# Approximate values from a learned model for known or invented materials

compound; space group; case; theory; remark; result
CoAl (110)–MoN (0001) interface; -; -; ML-r2SCAN+rVV10; this method failed a lab check; work of separation 3.42 J m-2
Rh (001)–LaGaO₃ (100) interface; -; -; ML-r2SCAN+rVV10 with HSE06 band edges; -; n-type SBH 2.38 eV
Mg₂In₂Se₄S; P3̄m1; -; ML-HSE; -; predicted VBM–CBM gap 1.52 eV
BaFeSn; P4/nmm; (102) surface; ML-r²SCAN; -; surface energy 0.55 J m-2
RbBi₃; P4̄2₁m; Sn_Bi; ML-HSE; further charges may be stable; trap level E_t − E_v (0/+) 0.20 eV
K₀.₅Na₀.₅SbO₃/Ba₀.₅Sr₀.₅HfO₃ heterojunction, pseudomorphic on KTaO₃(001); -; -; an ML model of a dielectric-dependent hybrid + spin-orbit coupling; this method failed a lab check; valence-band edge of K₀.₅Na₀.₅SbO₃ above that of Ba₀.₅Sr₀.₅HfO₃ -0.21 eV
AlAs/In₀.₁₈₇₅Al₀.₈₁₂₅As₀.₆₈₇₅Sb₀.₃₁₂₅ heterojunction, pseudomorphic on InAs(001); -; -; ML-HSE06 + spin-orbit coupling; this method failed a lab check; conduction-band edge of In₀.₁₈₇₅Al₀.₈₁₂₅As₀.₆₈₇₅Sb₀.₃₁₂₅ above that of AlAs 0.32 eV
Y6Te2S; P21/c; (100) surface; ML-r²SCAN; -; surface energy 0.87 J m-2
Ca₂GeSi₃O₁₀; P2₁; -; ML-r²SCAN; -; κ_L (avg., isotopically pure, 300 K, r2SCAN-BTE) 2.17 W/(m·K)
Fe₃Ni₂Cu₃; P4mm; -; ML-r²SCAN; -; heat of formation 0.01 eV per atom
Rb₂BaP₂O₆; R3̄m; -; ML-HSE; -; predicted VBM–CBM gap 6.09 eV
Ag₂VO₂(AsO₄); P1̄; Hᵢ; ML-r2SCAN with HSE06 band edges; further charges may be stable; trap level E_t − E_v (0/+) 1.93 eV